Estimates for ideal, clean interfaces

Task: estimate the estimated r2SCAN+rVV10 result for P63/mmc Mg(10-11) on Pnma SrNbO3(100).
Answer: separation work 1.12 J m⁻²

Task: estimate the estimated r2SCAN+rVV10 result for Cr (100) (Im-3m) grown on Ti3SiC2 (0001) (P6_3/mmc).
Answer: separation work 4.67 J m⁻²

Q: What does estimated r2SCAN+rVV10 give for I41/amd WB(112) on P4/mmm MnPd(001)?
A: The separation work is 4.13 J m⁻².

Q: What does estimated r2SCAN+rVV10 give for LaCuO3 (01-12) (R-3c) grown on Na2S5 (011) (Pnma) (remark: this method failed a lab check: work of separation)?
A: The separation work is 0.64 J m⁻².

Q: What does estimated r2SCAN+rVV10 give for ScNi2 (111) (Fd-3m) grown on CaSe (100) (Fm-3m) (remark: this method failed a lab check: work of separation)?
A: The separation work is 1.23 J m⁻².

Q: What does estimated r2SCAN+rVV10 give for MoP (10-11) (P-6m2) grown on ZnF2 (110) (P4_2/mnm) (remark: this method failed a lab check: work of separation)?
A: The separation work is 1 J m⁻².

Q: What does estimated r2SCAN+rVV10 give for a Pt (001)/PtSi (011) (MnP type) stack (remark: this method has passed no lab check, and failed one on pairs that react)?
A: The ideal work of separation (W_sep) is 4.04 J m⁻².

Q: What does estimated r2SCAN+rVV10 give for Sr2Ru3O10 (10-1) (C2/m) grown on AlP (110) (F-43m) (remark: this method failed a lab check: work of separation)?
A: The separation work is 2.79 J m⁻².